ML-r²SCAN+rVV10 gives a-Hf0.79Si0.13Al0.08O1.96 (remark: a learned potential made the glass) a Young's modulus (Y) of 139 GPa. ML-r²SCAN+rVV10 predicts that a-Ge0.66In0.26Zn0.08O1.79 (remark: a learned potential made the glass) has a Young's modulus (Y) of 75 GPa. ML-r²SCAN+rVV10 predicts that amorphous La57Mg28Al15 oxide (remark: a learned potential made the glass) has a Young's modulus (Y) of 91 GPa. ML-r²SCAN+rVV10 predicts that a-Sn0.37In0.36Zr0.27O1.82 (remark: a learned potential made the glass) has a Young's modulus (Y) of 121 GPa. ML-r²SCAN+rVV10 gives a-In51Sb30Se19 (remark: a learned potential made the glass) a Young's modulus (Y) of 39 GPa. ML-r²SCAN+rVV10 predicts that amorphous Ti51Zr31Ta18 oxide (remark: a learned potential made the glass) has a Young's modulus (Y) of 121 GPa. ML-DFT (r2SCAN) gives Pt4Si4Ti32Zr60 metallic glass (remark: a learned potential made the glass; the modulus is about 15% above a fully relaxed glass's) a Young's modulus (Y) of 77 GPa. ML-r²SCAN+rVV10 predicts that a-As51Ge32Se17 (remark: a learned potential made the glass) has a Young's modulus (Y) of 38 GPa. ML-r²SCAN+rVV10 predicts that a-Ge0.48Ta0.35W0.17O2.345 (remark: a learned potential made the glass) has a Young's modulus (Y) of 57 GPa. ML-r²SCAN+rVV10 predicts that a-Mg0.57Si0.43O1.43 (remark: a learned potential made the glass) has a Young's modulus (Y) of 103 GPa. ML-r²SCAN+rVV10 gives a-In0.65Ti0.22Al0.13O1.61 (remark: a learned potential made the glass) a Young's modulus (Y) of 113 GPa. ML-r²SCAN+rVV10 predicts that a-SiAlOxNy (Si:Al = 65:35, O:N = 28:72) (remark: a learned potential made the glass) has a Young's modulus (Y) of 211 GPa. ML-r²SCAN+rVV10 predicts that a-Y0.56Al0.27Zr0.17O1.585 (remark: a learned potential made the glass) has a Young's modulus (Y) of 123 GPa. ML-DFT (r2SCAN) gives B21Fe55Ni24 metallic glass (remark: a learned potential made the glass; the modulus is about 15% above a fully relaxed glass's) a Young's modulus (Y) of 164 GPa. ML-r²SCAN+rVV10 predicts that a-SiAlOxNy (Si:Al = 54:46, O:N = 78:22) (remark: a learned potential made the glass) has a Young's modulus (Y) of 134 GPa. ML-r²SCAN+rVV10 predicts that a-Ta0.43Ti0.26Ge0.21Si0.1O2.215 (remark: a learned potential made the glass) has a Young's modulus (Y) of 82 GPa. ML-r²SCAN+rVV10 predicts that a-Sn0.65Al0.35O1.825 (remark: a learned potential made the glass) has a Young's modulus (Y) of 144 GPa. ML-r²SCAN+rVV10 gives a-C49H23Ta28 (mass density 2.201 g cm⁻³) (remark: a learned potential made the glass) a Young's modulus (Y) of 193 GPa. ML-r²SCAN+rVV10 gives a-BaAlOxNy (Ba:Al = 52:48, O:N = 52:48) (remark: a learned potential made the glass) a Young's modulus (Y) of 62 GPa. ML-r²SCAN+rVV10 predicts that amorphous Al55Y42Ni3 oxide (remark: a learned potential made the glass) has a Young's modulus (Y) of 124 GPa. ML-r²SCAN+rVV10 gives a-Zr-Y-La-O (cation ratio Zr:Y:La = 74:21:5) (remark: a learned potential made the glass) a Young's modulus (Y) of 131 GPa. ML-r²SCAN+rVV10 predicts that a-Bi77C18N5 (mass density 2.216 g cm⁻³) (remark: a learned potential made the glass) has a Young's modulus (Y) of 41 GPa. ML-DFT (r2SCAN) gives Fe63Hf15Ni4Si18 metallic glass (remark: a learned potential made the glass; the modulus is about 15% above a fully relaxed glass's) a Young's modulus (Y) of 144 GPa. ML-r²SCAN+rVV10 gives a-Sn0.62In0.22Si0.12W0.04O1.93 (remark: a learned potential made the glass) a Young's modulus (Y) of 111 GPa.